Approximate values from a learned model for possibly hypothetical materials:

formula; space group; system; theory; remark; result
rhombohedral Hg2Ni3TeO8; R-3m; -; ML-DFT-HSE06; -; enthalpy of formation -0.9 eV per atom
monoclinic C8H5ClN2O2; P21/c; magnesium-on-nitrogen substitution, at the allowed chemical potentials that minimize its formation energy; ML-r²SCAN with HSE06 band edges; further charges may be stable; formation energy with the Fermi level at midgap 3.6 eV
amorphous Ge64Zr20Zn10Bi6 oxide; -; -; ML-r²SCAN+rVV10; a learned potential made the glass; E-modulus 70 GPa
hexagonal yttrium zinc nitride (YZn3N3); P63/mmc; interstitial hydrogen atom; ML-DD-RSH-CAM; further charges may be stable; transition level ε(0/+1) measured from the VBM 2.1 eV
Fd-3m SrPd2(100) on I4/mcm BaTe2(100); -; -; ML-r²SCAN+rVV10 with HSE06 band edges; this method failed a lab check; Schottky barrier Φn 0.7 eV
a-SiO2/a-HfO2 heterostructure with a ternary oxide interlayer of 75 cation% Sc and 25 cation% Y; -; -; ML-DFT-r2SCAN; "a learned potential made the glass; this method failed a lab check; the HfO2 is largely crystalline"; threshold voltage shift -0.19 V
BaLaAg3; Cmcm; -; ML-r²SCAN, quasi-harmonic to first order; -; mean linear thermal expansion coefficient at 300 K from r2SCAN 17 ×10⁻⁶ K⁻¹
rhombohedral sodium silver gallium fluoride (Na2AgGaF6); R3; -; ML-DFT-r2SCAN; -; static relative permittivity 7
SrSnO3/SrHfO3 on CaZrO3(001); -; -; an ML model of a dielectric-dependent hybrid with spin–orbit coupling; this method failed a lab check; conduction band discontinuity ΔEc (positive if higher in the second layer) 2.2 eV
Ag6Sn7Si3P12; R3; temperature: 300; ML-r²SCAN+rVV10; -; lattice contribution to the thermal conductivity at 300 K (directional average, single isotope per element, r2SCAN + BTE) 0.5 W/(m K)
monoclinic RbPb2IO6; P21/c; (1 0 0) surface plane; ML-DFT-r2SCAN; -; surface energy 0.3 J m⁻²
amorphous Si41Mg29Sc27Al3 oxynitride with 14% N; -; -; ML-DFT-HSE06; a learned potential made the glass; estimated gap with tail states 4.5 eV